Estimates, from a fitted model

Columns: ML-estimated compression modulus [GPa]; ML-estimated melting point [K]; ML-estimated shear modulus μ [GPa]
Eu₂SiNi₂ (space group P4/mbm) = 61 1226 30.4
CeOsIn5 = 90 1475 42.4
NaCdNi₂F₇ = 79 1280 33.5
Gd₃InH₄S₂O₁₀ = 80 1182 34.1
WSIr0.04Br3.96 = 11 515 6.4
CaV₂ReS₈ = 41 1199 21.2
LiBiTe₂ = 30 1005 16.8
Sr₀.₇Ba₀.₃Te (space group Fm-3m) = 35 1899 20.7
CsCl3 = 9 448 4.29
NiB2 = 240 1679 115
Li₀.₇Cu₀.₃AlS₂ = 60 1290 26.8
SrMg(CO₃)₂ = 80 1340 40.4
TbAl₂Ga₂Fe₁₂ = 130 1512 65
KZn₂CdF₇ = 68 1130 27.1
Al0.42Zr0.58Ru = 200 2054 90
KH3Rh2O6 = 55 870 24.6
Rb5BrO2 = 19 866 8.1
Al5Tl = 67 779 21.0
LiSe = 27 896 16.2
Ba₂SrSO₆ (space group P2₁/c) = 80 1857 35.9
Ag₀.₇Ru₀.₃ = 140 1355 47.5
LiRh₀.₁₅Mn₁.₈₅O₄ = 120 1558 46.0
Tm₂HgSe₄ = 63 1598 21.6
LaP₁₂C₄ = 38 1025 24.1